Learned estimates of DFT results for real and hypothetical materials (not first-principles results)

ML-r²SCAN+rVV10 with HSE06 band edges run on cubic Ba3SnO (100)/orthorhombic La2TiO5 (100) (remark: this method failed a lab check) finished: electron barrier = 0.9 eV
ML-r2SCAN meta-GGA run on Ba3Ca12Sc (#123) finished: estimated band gap = 0.0 eV
ML-r²SCAN+U+rVV10 run on BaSr2CoF8 (#10) finished: mean electron effective mass = 34 electron masses
ML-r²SCAN+rVV10 run on Cr5Rh6As(11-20) surface (#156) finished: surface energy = 2.4 J/m²
ML-r²SCAN+D3 run on non-crystalline Al14Se64Te22 (remark: a learned potential made the glass) finished: formation energy = -0.2 eV/atom
ML-r2SCAN meta-GGA run on MnSb on ZnO(0001) finished: interface energy = 1.4 J/m²
ML-r²SCAN+rVV10 run on tetragonal Ba2SnO4 (001) grown on cubic Co2MnGa (100) (remark: this method failed a lab check) finished: work of separation = 1.3 J/m²
ML-r²SCAN+rVV10 run on CdSbSe2I (#12) (remark: without LO-TO splitting) finished: highest zone-center phonon frequency = 211 cm⁻¹
ML-r2SCAN meta-GGA run on HfW2/3C-SiC (001) Schottky junction finished: interface energy = 1.8 J/m²
ML-r²SCAN+rVV10 with HSE06 band edges run on tetragonal CuBSe2 (101) covered by hexagonal BN (0001) finished: valence offset (film less substrate) = -2.1 eV
ML-HSE06 hybrid DFT run on CsGdCdSe3 (Cmcm) finished: electronic permittivity = 5.0
ML-r²SCAN+rVV10 run on amorphous Zr55Zn34Ti11 oxide (remark: a learned potential made the glass) finished: Young's modulus = 124 GPa
ML-r²SCAN+rVV10 run on In24OsGa7Te24 (Cm) finished: shear modulus = 15 GPa
ML-r2SCAN meta-GGA run on YHf3N5 (#194) finished: estimated band gap = 0.7 eV
ML-r²SCAN+rVV10 run on Cr8Te3SeI8(110) surface (#13) finished: work function = 4.9 eV
ML-r2SCAN meta-GGA run on Sn15MnO4Br24(20-3) surface (#8) finished: surface energy = 0.1 J/m²